Surrogate-model predictions

ML-HSE06 gives a Sr_Si substitution beside B on the Si site in α-quartz SiO2 (remark: shallow levels aren't counted) a location of ε(+1/0) above the valence band edge of 1.17 eV.

ML-estimated HSE06 gives As on N's site next to Ca on Al's site in wurtzite AlN (remark: shallow levels aren't counted) a +3/+2 level relative to the VBM of 0.9 eV.

ML-predicted HSE06 gives Al on Zr's site next to B on Zr's site in HfZrO4 (Pc) (an ordered alloy) (remark: shallow levels aren't counted) an energy of the 0/-2 transition above the valence band top of 1.52 eV.

ML-predicted HSE06 predicts that Ti occupying one In site as a nearest neighbour of the Be-on-In substitution in bixbyite In2O3 (Ia-3) (remark: shallow levels aren't counted) has a +2/+1 level relative to the VBM of 0.64 eV.

ML-estimated HSE06 predicts that Mo substituting for B with Si occupying one B site as its nearest neighbour in cubic BN (remark: shallow levels aren't counted) has a ε(+3/+2) − E_V of 1.25 eV.

surrogate HSE06 gives a single Mo atom replacing Hf next to a single O interstitial in monoclinic HfO2 (P21/c) (remark: shallow levels aren't counted) a position of the -1/-2 level above the VBM of 3.92 eV.

estimated HSE06 gives a nearest-neighbor pair of yttrium in place of one titanium atom and tungsten at a titanium site in tetragonal SrTiO3 (remark: shallow levels aren't counted) a ε(+1/0) referenced to the valence band edge of 3.01 eV.

ML-HSE06 predicts that C on the O site next to Ga on the Mg site in rock-salt MgO (remark: shallow levels aren't counted) has a +5/+3 charge-state transition energy above the VBM of 1.19 eV.

estimated HSE06 gives a nearest-neighbor pair of Zn in place of one W atom and an Y atom occupying a W site in 2H-WS2 (remark: shallow levels aren't counted) a transition level for -1/-2 relative to the VBM of 0.81 eV.

surrogate HSE06 gives Zn on La's site next to interstitial Ni in hexagonal La2O3 (remark: shallow levels aren't counted) a ε(-1/-3) referenced to the valence band edge of 4.72 eV.

surrogate HSE06 predicts that a nearest-neighbor pair of molybdenum replacing a silicon atom and a silver atom occupying a silicon site in hafnon, HfSiO4 (remark: shallow levels aren't counted) has a thermodynamic 0/-1 level above the valence band of 2.15 eV.

estimated HSE06 gives C substituting for N adjacent to one C atom in an interstitial position in wurtzite GaN (remark: shallow levels aren't counted) a transition level above valence band (+1/0) of 2.44 eV.